Al₀.₈₁₂₅Ga₀.₁₈₇₅As₀.₉₃₇₅P₀.₀₆₂₅–In₀.₆₂₅Ga₀.₃₇₅As heterointerface, (001) orientation, at the in-plane lattice constant of InP by ML-HSE06+SOC (remark: this method failed a lab check) -> valence band discontinuity ΔEv (positive if higher in Al₀.₈₁₂₅Ga₀.₁₈₇₅As₀.₉₃₇₅P₀.₀₆₂₅) -0.32 eV
Ba7CaLa16Cu4Pt4O40 (space group P1) by ML-r2SCAN+U -> predicted electronic band gap 1.87 eV